Compound & Symmetry & System & Theory & Remark & Result \\
\hline
copper(I) bromide (110) on top of potassium iodide (100) & - & - & ML-r²SCAN+rVV10 with HSE06 band edges & - & band offset VBM(CuBr) − VBM(KI) 1.09 eV \\
Ti$_{35}$Fe & P-6m2 & - & ML-r2SCAN & - & G 50 GPa \\
Rh$_{4}$Mn$_{3}$Hf & P-62c & - & ML-r2SCAN & - & Drude plasma energy ħΩ_p 3.00 eV \\
Pnma Ni3B(010) on R-3m Bi2Te3(0001) & - & - & ML-r²SCAN+rVV10 with HSE06 band edges & this method failed a lab check & Φ$_{Bn}$ -0.54 eV \\
Ti4P3 on InAlP2(001) & - & - & ML-r2SCAN & - & interface energy 0.62 J/m² \\
AsSe$_{2}$ & C2 & - & ML-r2SCAN & - & static ε$_{r}$ 12.7 \\
Cs2YGaBr6 & P21/c & (10-2) surface, from the bulk band edges & ML-HSE06 & - & IP 5.92 eV \\
titanium(10-11)/trigonal silica(01-11), lattice match 4 & - & - & ML-r²SCAN+rVV10 & this method failed a lab check & W$_{sep}$ 2.91 J/m² \\